Approximate values: calculated results with some random noise added.

As for platinum diffusing interstitially in F$_{3}$Y (Pnma, orthorhombic, neutral), the ΔE$_{m}$ ([0 1 0] direction) with approximate DFT (r2SCAN) comes out at about 0.74 eV.
The value we adopt for the approximate HSE06 + SOC conduction band step from AlP to In$_{0.3125}$Al$_{0.6875}$P of the AlP/In$_{0.3125}$Al$_{0.6875}$P heterojunction grown on AlP(110) is -0.3 eV.
The predicted lowest calculated energy vs. the NN pair (charge 0, separation 4.71 Å) for the arsenic-indium pair (As$_{\mathrm{Ge}}$–In$_{\mathrm{Ge}}$) in diamond-cubic Ge, using approximate DFT (r2SCAN), is about 0.74 eV.
The short answer is that the approximate DFT (r2SCAN) 3D migration barrier for migration of the B$_{\mathrm{Sc}}$–Va$_{\mathrm{Sc}}$ pair in O$_{3}$Sc$_{2}$ (Ia-3, bixbyite, -3 charge state) is about 3.2 eV.
Density functional theory with approximate DFT (r2SCAN) puts the monovacancy formation energy for migration of the Cu$_{\mathrm{Nb}}$–Va$_{\mathrm{Nb}}$ pair in Nb (Im-3m, bcc) at 2.78 eV.
According to approximate DFT (r2SCAN), the unrelaxed W$_{sep}$ for crystalline HfNbN$_{2}$ on top of a-HfSiO$_{4}$, interfacial oxygen 2 nm⁻² (remark: a learned potential made the glass) equals 2.8 J m-2.
The approximate hybrid DFT (HSE06) prediction for the binding energy of the complex (energy cost of separating the pair) for neutral defects of the tungsten-zinc pair (W$_{\mathrm{In}}$–Zn$_{\mathrm{Ga}}$) in GaInO$_{4}$Zn (P2/m, an ordered alloy) is 2.43 eV.
At the approximate DFT (r2SCAN) level, the unrelaxed W$_{sep}$ for crystalline Zr$_{3}$Sc on top of a-Al$_{2}$O$_{3}$, interfacial oxygen 4.5 nm⁻² (remark: a learned potential made the glass) is about 2.69 J m-2.
Modelling Sn migration by the interstitial mechanism in YF3 (Pnma, orthorhombic, charge 0) with approximate hybrid DFT (HSE06), one finds that the ΔE$_{m}$ ([0 1 0] direction) is about 1.0 eV.
Using approximate hybrid DFT (HSE06), we find that the metastable (+2/+1) level's depth below the conduction band minimum for the carbon-zirconium pair (C$_{\mathrm{O}}$–Zr$_{\mathrm{Hf}}$) in monoclinic HfO$_{2}$ (P2$_{1}$/c) is about 2.6 eV.
The value we adopt for the approximate hybrid DFT (HSE06) E(impurity in Ge) − E(impurity in Si) of Br_i at the Ge/Si(111) heterointerface (1.95×10¹⁴ per cm²) (remark: another sort of site lies lower) is -0.41 eV.
What does approximate r²SCAN+rVV10 give for the separation work of BaZrN$_{2}$(001) (P4/nmm) with a PbS(100) (Fm-3m) overlayer? about 0.82 J m-2.
For In_Si at the a-Ti$_{0.50}$(Si,Ge)0.50/Si$_{0.5}$Ge$_{0.5}$ interface (wide sample 7, layer 4, site 1, nearest neighbors: 2 Ge, 2 Si), the approximate HSE06 + SOC ΔΦ$_{Bn}$ is 0.38 eV.
Using approximate dielectric-dependent hybrid + SOC, we find that the valence band step from CaSnO$_{3}$ to KNb$_{0.25}$Sb$_{0.75}$O$_{3}$ for KNb0.25Sb0.75O3/CaSnO3 on LaGa0.75Lu0.25O3(001) is about 0.28 eV.
Entry for WSeTe on MgAl2Se4: approximate r²SCAN+rVV10 with HSE06 band edges conduction band step from MgAl$_{2}$Se$_{4}$ to WSeTe = about -0.1 eV.
Result for Ga_Ge or Ga_Si at the Ge/Si(110) interface (1.59×10¹⁴ per cm²), approximate hybrid DFT (HSE06) level, E$_{seg}$ (from bulk Si): about -0.50 eV.
